These calculated values have been blurred a little, so none is exact.

The approximate r2SCAN free energy of segregation to grain boundaries for W with Hf in solid solution (900 K) is -0.5 eV.
Going by approximate r2SCAN, the free energy of segregation to grain boundaries for Pt in Ir at 450 K should be -0.35 eV.
With approximate r2SCAN, the free energy of segregation to grain boundaries for Au with Li in solid solution (500 K) is -0.30 eV.
For the free energy of segregation to grain boundaries for Ta with Be in solid solution (650 K), the approximate r2SCAN value is about -3.16 eV.
The approximate r2SCAN free energy of segregation to grain boundaries for Cu with I in solid solution (800 K) is -1.18 eV.
For reference, the approximate r2SCAN free energy of segregation to grain boundaries for vanadium in Ti at 600 K is about -0.14 eV.
Using approximate r2SCAN, we find that the free energy of segregation to grain boundaries for Ru with vanadium in solid solution (800 K) is -0.17 eV.
For Mo with Na in solid solution (550 K), approximate r2SCAN gives the free energy of segregation to grain boundaries as -1.0 eV.
Approximate r2SCAN free energy of segregation to grain boundaries for Au with Cd in solid solution (850 K): -0.31 eV.
We report the approximate r2SCAN free energy of segregation to grain boundaries for Ga in Ni at 450 K as -0.3 eV.
